Learned estimates of DFT results

When the (010) surface of Rb3RuO3 [Cmcm] (from the bulk band edges) is calculated with ML-r2SCAN+U, the ionization potential (IP) is 2.1 eV.
When the (101) facet of ordered Hf0.5Ti0.5O2 [I41/amd, No. 141] (from the bulk band edges) is calculated with ML-HSE, the ionization potential (IP) is 7.3 eV.
When the (001) facet of Ba3Al2S6 [C2/c, No. 15] (from the bulk band edges) is calculated with ML-HSE, the ionization potential (IP) is 5.7 eV.
We ran ML-HSE on the (110) facet of HfSe2 (hafnium(IV) selenide) [Fd-3m, No. 227] (from the bulk band edges) and found that its ionization potential (IP) is 6.0 eV.
We ran ML-r²SCAN on the (10-11) facet of CsRbPdF6 [P3m1, No. 156] (from the bulk band edges) and found that its ionization potential (IP) is 7.5 eV.
When the (10-11) facet of BaB9N [R-3m, No. 166] (from the bulk band edges) is calculated with ML-HSE, the ionization potential (IP) is 4.6 eV.
When the (100) facet of NaAlH4 (sodium tetrahydroaluminate) [Cmcm, No. 63] (from the bulk band edges) is calculated with ML-HSE, the ionization potential (IP) is 7.1 eV.
When the (11-20) facet of Na6MgSe4 [P63mc, No. 186] (from the bulk band edges) is calculated with ML-r²SCAN, the ionization potential (IP) is 4.0 eV.
When the (210) facet of Ba3BAsS7 [Pnma, No. 62] (from the bulk band edges) is calculated with ML-HSE, the ionization potential (IP) is 5.7 eV.
We ran ML-HSE on the (110) surface of GeS2 [I-42d] (from the bulk band edges) and found that its ionization potential (IP) is 7.1 eV.
We ran ML-r²SCAN on the (100) facet of C13H13BrO3S [P-1, No. 2] (from the bulk band edges) and found that its ionization potential (IP) is 5.6 eV.
When the (100) facet of KS6 [C2, No. 5] (from the bulk band edges) is calculated with ML-HSE, the ionization potential (IP) is 5.6 eV.